Calculated results with some random noise added

When a Sr atom occupying a Hf site paired with a F_i interstitial in monoclinic HfO2 (P21/c) is calculated with approximate HSE06 (remark: Sr_Hf–F_i(-1) can rearrange into a lower defect; the host may rearrange around Sr_Hf–F_i(-1); Sr_Hf–F_i can rearrange into a lower defect), the transition level above valence band (-1/-3) is 2.26 eV. When interstitial oxygen in alpha-Al2O3 (R-3c) is calculated with approximate HSE06 (remark: the host may rearrange around O_i(+2)), the transition level below conduction band (+2/+1) is 8.42 eV. We ran approximate HSE06 on the Si_N-Ti_Si complex in β-Si3N4 (P63/m) (remark: some electrons of Si_N–Ti_Si(-3) may be the host's own) and found that its fixed-charge binding energy (q = -3) is -0.74 eV. When the O_F-V_F pair in cubic CaF2 is calculated with approximate HSE06, the binding energy (positive if they attract) (O_F(-1) + v_F(0) → O_F–v_F(-1)) is 0.35 eV. When a vacancy left by a missing Zn atom next to the Zn monovacancy in zinc-blende ZnTe is calculated with approximate HSE06 (remark: the host may rearrange around v_Zn–v_Zn(0); v_Zn–v_Zn can rearrange into a lower defect), the binding energy (positive if they attract) (between neutral defects) is 1.48 eV. We ran approximate HSE06 on a complex of the F_O substitutional defect and Si occupying one Y site at nearest-neighbour separation in cubic Y2O3 (Ia-3) and found that its binding energy (positive if they attract) (F_O(+1) + Si_Y(-1) → F_O–Si_Y(0)) is 1.42 eV. We ran approximate HSE06 on the Ga vacancy beside C substituting for N in wurtzite GaN (P63mc) (remark: C_N–v_Ga can rearrange into a lower defect) and found that its equilibrium binding energy at the conduction band's bottom is -1.04 eV. We ran approximate r2SCAN on interstitial Pd diffusion in GeO2 (P42/mnm) (rutile, charge +2) and found that its migration barrier (along [0 0 1]) is 0.61 eV. When an empty Ga lattice site paired with the As vacancy at nearest-neighbour distance in zinc-blende GaAs is calculated with approximate HSE06 (remark: v_As can rearrange into a lower defect; v_Ga can rearrange into a lower defect), the complex binding energy, v_As(+1) + v_Ga(-1) → v_As–v_Ga(0) is 2.19 eV. When the Sn interstitial in charge state +2 in InGaAs2 (P-4m2) (ordered zinc-blende) is calculated with approximate HSE06 (remark: In r2SCAN a form with the displaced host atom further from the guest, or the host further rearranged, lies up to 0.1 eV below the lowest compact form), the migration energy (within the (0 0 1) plane) is 1.33 eV. We ran approximate HSE06 on O-site F with an adjacent O vacancy in charge state +1 in HfSiO4 (I41/amd) (zircon-type) and found that its migration barrier (in all three dimensions) is 4 eV. We ran approximate HSE06 on N on Si's site next to Se on Si's site in silicon and found that its binding energy associated with N_Si(0) + Se_Si(+1) → N_Si–Se_Si(+1) is 2.17 eV. When Mo migration by the interstitial mechanism in LiTaO3 (R3c) (rhombohedral, charge +2, unpaired electrons: 2) is calculated with approximate HSE06, the migration barrier (in all three dimensions) is 1.88 eV. When the N-on-O substitution next to an empty La lattice site in rhombohedral LaAlO3 (R-3c) is calculated with approximate HSE06, the complex binding energy for total charge +3 is 4.03 eV. We ran approximate HSE06 on Be in place of one In atom paired with C on the P site in zinc-blende InP and found that its neutral binding energy is -0.19 eV. When the 1NN complex of the F_O substitutional defect with Sc occupying one Hf site in HfZrO4 (Pc) (an ordered alloy) is calculated with approximate HSE06, the binding energy (positive if they attract) (between neutral defects) is 5.52 eV. We ran approximate HSE06 on Al on C's site next to B on C's site in C (Fd-3m) and found that its binding energy associated with Al_C(-1) + B_C(-1) → Al_C–B_C(-2) is -3.55 eV. When Sn(Al) diffusing via V(Al) in Al (Fm-3m) (fcc) is calculated with approximate r2SCAN, the hopping barrier for long-range diffusion (in all three dimensions) is 0.84 eV. When one S atom in place of a host O atom and one C atom in place of a host O atom side by side in monoclinic Ga2O3 is calculated with approximate HSE06 (remark: C_O–S_O(+6) may not be converged; the host may rearrange around C_O–S_O(+6)), the stabilization energy of the pair in C_O(+4) + S_O(+2) → C_O–S_O(+6) is -0.87 eV. We ran approximate HSE06 on fluorine substituting for oxygen paired with an oxygen vacancy in anatase TiO2 (I41/amd) and found that its E_B (neutral) is 0.22 eV. We ran approximate HSE06 on carbon on the silicon site next to a S_C substitution in 4H-SiC (P63mc) (remark: C_Si–S_C can rearrange into a lower defect) and found that its distance of the +1/0 level below the conduction band is 1.54 eV. We ran approximate HSE06 on a complex of scandium replacing a zirconium atom and an extra, interstitial hydrogen atom in monoclinic ZrO2 (P21/c) and found that its position of the 0/-2 level above the VBM is 4.2 eV. We ran approximate HSE06 on Re on W's site next to a vacancy of S in tungstenite (WS2) (P63/mmc) (remark: the donor level of Re_W is probably too deep) and found that its binding energy (positive if they attract) (Re_W(0) + v_S(-1) → Re_W–v_S(-1)) is 1.04 eV. We ran approximate HSE06 on a tin atom occupying a germanium site next to an extra, interstitial fluorine atom in diamond-cubic Ge and found that its binding energy evaluated at mid-gap is -0.39 eV. When Br_i(+1) in hexagonal La2O3 is calculated with approximate HSE06, the activation energy for migration (within the (0 0 1) plane) is 2.78 eV. We ran approximate r2SCAN on vacancy-mediated Sb diffusion in AlAs (F-43m) (zinc-blende, on As's site, paired with a vacancy of As, charge +1) (remark: The lowest form's or the saddle's largest moves, in the smaller cell and then in HSE06, add up to over 0.8 Å, so HSE06's value is less sure) and found that its activation energy for migration (in all three dimensions) is 3.65 eV. We ran approximate r2SCAN on silver migration by the interstitial mechanism in Sc2O3 (Ia-3) (bixbyite, charge +1) and found that its activation energy for migration (in all three dimensions) is 1.59 eV. We ran approximate HSE06 on the nearest-neighbour pair of La at a site normally held by Sr and the La_Sr substitutional defect in tetragonal SrTiO3 (remark: sensitive to the host's soft mode; the perfect host can distort, which the reference lacks) and found that its neutral complex dissociation energy is -0.17 eV. We ran approximate HSE06 on Mg on B's site next to S on N's site in c-BN and found that its charge-conserving binding energy for Mg_B(0) + S_N(+1) → Mg_B–S_N(+1) is -0.28 eV. We ran approximate r2SCAN on Fe interstitial carrying total charge 0 in MoS2 (P63/mmc) (bulk 2H, unpaired electrons: 2) (remark: By the program's test, r2SCAN's top is a crossing of two electronic states, and not a smooth saddle; In r2SCAN, at the highest saddle, 1.0 electrons are in levels that lie above the host's conduction edge or under 0.15 eV below it, so they may be the host's, and the defect may not hold this charge there) and found that its migration barrier (within the (0 0 1) plane) is 0.19 eV. When a complex of Cl on the O site and a H atom at an interstitial site in cuprite (Cu2O) is calculated with approximate HSE06, the energy lowering upon pairing, Cl_O(+1) + H_i(+1) → Cl_O–H_i(+2) is -0.13 eV. We ran approximate HSE06 on the nearest-neighbour pair of Ge at a site normally held by In and the Si-on-In substitution in bixbyite In2O3 and found that its neutral binding energy is -0.06 eV.